# Properties predicted by machine learning for real and hypothetical materials

rutile-type IrO2 (100) on zinc-blende BN (110) | ML-r2SCAN+rVV10 | shortest nearest-neighbour distance across the interface: 1.42 Å
tetragonal InBi (001) on 4H SiC (10-10), coincidence cell 3 | ML-r2SCAN+rVV10 | shortest nearest-neighbour distance across the interface: 2.23 Å